Throughout this document, values are a machine-learned model's estimates of what the named functional would produce, not calculations or measurements. Some random noise has been added.

Within ML-predicted r²SCAN, the work of separation for the interface between strontium (001) and lanthanum scandate (100) (orthorhombic perovskite type) containing chlorine at 5.1 atoms per nm² (remark: not checked against measurements) comes to 0.8 J m-2.
The predicted energy of segregation (dopant at the optimal interface site minus dopant in the semiconductor) for the Hf_i defect at the interface of Ti2Ga3 on silicon (111) (remark: an idealized interface), using ML-predicted r²SCAN, is -2.57 eV.
For the relaxed adhesion energy (work per area to split the interface, minimized over which surface keeps the impurity) for the cadmium (0001)/B-terminated dimolybdenum boride (001) (CuAl2 type) junction incorporating sulfur at 6.5 atoms per nm² (remark: not checked against measurements), the ML-predicted r²SCAN value is about 0.01 J m-2.
When a nearest-neighbor H_i–Fe_i pair in zinc blende SiGe (F-43m, chemically ordered alloy) is treated with ML-predicted HSE, the association energy for neutral defects (positive means attraction) is 1.7 eV.
This section concerns molybdenum (110) on lanthanum oxyorthosilicate (-101) (X1 oxyorthosilicate type) with 9.7e14 atoms/cm² of nitrogen trapped beneath the film (remark: this method failed a lab check: a work of adhesion's change between two substrates), whose relaxed work of separation (impurity left on the energetically preferred surface) in ML-predicted r²SCAN+rVV10 is 1.00 J m-2.
With exchange and correlation described by ML-predicted r²SCAN, the film-substrate work of separation (including relaxation, with the impurity remaining on the surface where it is more stable) for a layer of bismuth (0001) on a substrate of molybdenum disilicide (110) (molybdenum disilicide type) with 3.2 boron atoms per square nanometre sandwiched between them (remark: not checked against measurements) is 0.82 J m-2.
The value we adopt for the ML-predicted HSE binding energy (positive if they attract) (between neutral defects) of a Ti–W defect pair (Ti(Ge)–W(Ge)) in Ge is about 1.2 eV.
For the relaxed film-substrate work of separation of a layer of AgMg (110) on a substrate of Si-terminated titanium silicon carbide (0001) (312 MAX type) with boron at 6.7 atoms per nm² sandwiched between them (remark: not checked against measurements), ML-predicted r²SCAN yields 1.5 J m-2.
